These calculated values have been blurred a little, so none is exact.

Density functional theory with approximate HSE06 puts the metastable E_CBM - E(4+/3+) for a S-on-O substitution next to a S-on-O substitution in baddeleyite-type HfO2 (remark: a level of S_O–S_O may be missing) at 3.9 eV.
For the metastable E_CBM - E(2-/3-) of a C-on-O substitution next to a Mg-on-Hf substitution in m-HfO2, approximate HSE06 yields 1.91 eV.
Entry for a C-on-B substitution next to a Mg-on-B substitution in BN (#216): approximate HSE06 metastable E_CBM - E(0/-) = -0.23 eV.
At the approximate HSE06 level, the metastable E_CBM - E(-/2-) for a Cd-on-Ga substitution next to the Ga vacancy in 3C-GaP (remark: Cd_Ga–v_Ga can rearrange into a lower defect) is about 1.34 eV.
The value we adopt for the approximate HSE06 metastable E_CBM - E(-/2-) of a S-on-O substitution next to the Si vacancy in low quartz (SiO2) is about 2.64 eV.
[approximate HSE06] The metastable E_CBM - E(0/-) for a Be-on-Al substitution next to a Be-on-Al substitution in 2H-AlN is about 4.28 eV.
Within the approximate HSE06 approximation, the metastable E_CBM - E(-/2-) for a Na-on-Sr substitution next to a Na-on-Sr substitution in tetragonal SrTiO3 (#140) (remark: sensitive to the host's soft mode; the perfect host can distort, which the reference lacks) takes the value 2.99 eV.
System: P on N's site next to interstitial N in wurtzite GaN (P63mc) (remark: P_N–N_i(+3) has rearranged away from the named sites); functional: approximate HSE06; metastable E_CBM - E(4+/3+): about 3.1 eV.
The value we adopt for the approximate HSE06 metastable E_CBM - E(+/0) of a F-on-C substitution next to a vanadium-on-Si substitution in 4H-SiC is about 1.4 eV.
Approximate HSE06 metastable E_CBM - E(2+/+) for a S-on-N substitution next to a F interstitial in α-GaN (remark: the host may rearrange around S_N–F_i(+2)): 1.92 eV.
In the approximate HSE06 description of a N-on-O substitution next to a Zr-on-In substitution in bixbyite In2O3 (#206) (remark: N_O–Zr_In(+5) may not be converged), the metastable E_CBM - E(5+/4+) is 1.37 eV.
The metastable E_CBM - E(2+/+) for a Te-on-As substitution next to a H interstitial in zinc-blende GaAs (#216), according to approximate HSE06, is about 0.95 eV.
For a Ti-on-Al substitution next to a H interstitial in wurtzite AlN (#186), approximate HSE06 gives the metastable E_CBM - E(+/0) as 3.2 eV.
The metastable E_CBM - E(+/0) obtained with approximate HSE06 for an oxygen divacancy in InGaZnO4 (#10, an ordered alloy) is about 0.28 eV.
